Estimated by a model fitted to DFT

compound; space group; system; theory; result
diamond-cubic Ge; Fd-3m; Li atom at an interstitial site beside Te on the Ge site; surrogate HSE06; charge-conserving binding energy for Te_Ge(+2) + Li_i(+1) → Te_Ge–Li_i(+3) -0.56 eV
polar orthorhombic HfO2; -; complex of B substituting for Hf and interstitial H; ML-predicted HSE06; reaction energy gain for B_Hf(0) + H_i(+1) → B_Hf–H_i(+1) 1.01 eV